Machine-learning estimates for possibly hypothetical materials (not first-principles results).

When CaPt (Pnma) is calculated with ML-DFT (r2SCAN), the interband ε2 (2 eV) is 14.9. We ran ML-DFT (r2SCAN) on ScGaCa (Fd-3m) and found that its interband ε2 (2 eV) is 17.3.